Estimates, from a fitted model

# ML-estimated forbidden gap [electron-volts]; ML-estimated bulk modulus B [GPa]; ML-estimated formation enthalpy [eV/atom]
Eu₂Sc₆Cd₃Ge₂Se₁₇: 1.54 59 -1.46
TlO: 1.43 59 -0.78
Y₂.₈Gd₀.₂Si₅N₉O [Pbcm]: 4.07 170 -1.75
Sr₆ZnBr₂N₄: 1.75 54 -1.20
Rb₄Ba₄Fe₂I₅: 1.48 13 -1.10
Hg₂V₂H₄O₉: 3.01 47 -1.41
C₀.₂₅Hf₀.₇₅O₂: 5.61 190 -3.25
DyMn₀.₂₅Co₀.₇₅O₃: 1.27 190 -2.73
K4Fe2S5: 1.45 24 -1.14
Ir₀.₀₆Os₀.₉₄S₂: 1.92 210 -0.49
HgH₄C₃SBrN₃: 3.31 11 0.06
SnS₁.₇₉Se₀.₂₁: 1.94 33 -0.52
Ag₅P₀.₉₂As₀.₀₈S₄Cl₂: 2.64 36 -0.38
Ba₂Sb₂O₂Te₃: 1.17 32 -1.52
FeGe₄Sb₄: 0.35 66 -0.06
Be₀.₁Zn₀.₉Te: 2.48 53 -0.59
VCd₂BiS₂.₄O₃.₆: 1.91 49 -1.34
K₁.₉Cs₀.₁NaAlH₆: 4.04 28 -0.32
Rb₂TaAg₇As₂S₁₀: 2.00 29 -0.50
Cs₃P₂Br₉: 2.71 12 -1.18
K₂Sm₂Sb₂Se₉: 1.40 28 -1.13
Sm₂Cd₃Sb₄S₁₂: 1.58 42 -0.87
LiVAg₃Se₄: 1.36 28 -0.53
Ge₀.₁₃SSi₀.₈₇: 1.98 30 -0.56
Sr₃P₂Ir₀.₀₂Te₀.₉₈O₉: 3.58 74 -2.85
Sr0.94Ca0.06WO4 [P21/c]: 4.40 74 -2.79
B₂Ir₂O₇: 1.50 250 -1.64
InAs₀.₇₅Sb₀.₂₅: 0.20 56 -0.24
SrSm4Ag2S8: 2.28 66 -1.90
Sr₃F₃BiO₃: 3.59 72 -3.12
I3InSe2Sn2 [Cmcm]: 1.68 23 -0.51
AsF₃: 6.23 9 -2.19